Estimates from a network trained on simulations for known or invented materials (not first-principles results).

crystal; symmetry; system; functional; result
Al2CeGe2(0001) surface; P-3m1; -; ML-RPBE; OH adsorption energy (RPBE) -1.27 eV
Mo2N6W3(0001) surface; P63/mcm; -; an ML model of the study of adsorption in HSE06 (starting from r2SCAN's structures); CO adsorption energy (HSE06) -1.70 eV
AlBiO3(012) surface; Pcca; -; ML-BEEF-vdW, on RPBE's structures; CO adsorption energy (BEEF-vdW) -0.18 eV
KPtIr2O6; Immm; (100) surface; ML-r2SCAN meta-GGA; fluorine adsorption energy calculated with the r²SCAN functional -0.49 eV
AgAlPd5(113) surface; P4/mmm; -; ML-r2SCAN meta-GGA; adsorption energy of COOH calculated with the r²SCAN functional -1.30 eV
BaHg2Pd2(111) surface; I4/mmm; -; ML-r2SCAN meta-GGA; fluorine adsorption energy calculated with the r²SCAN functional -1.30 eV
Mg2TiAlB8; Pmmm; (110) surface; ML-BEEF-vdW, on RPBE's structures; E_ads(H) from BEEF-vdW -0.80 eV
SmPt4Al; F-43m; (100) surface; ML-r2SCAN meta-GGA; oxygen adsorption energy calculated with the r²SCAN functional -1.04 eV